| formula | symmetry | system | method | remark | result |
|---|---|---|---|---|---|
| Ti₁₂NbGa₂Mo intermetallic | P6̄m2 | (101̄3)-oriented surface | ML-RPBE | - | E_ads(H) from RPBE -1.06 eV |
| hexagonal Mg (0001) contact on cubic PbS (111) | - | - | ML-r²SCAN+rVV10 with HSE06 band edges | this method failed a lab check | electron Schottky barrier -0.09 eV |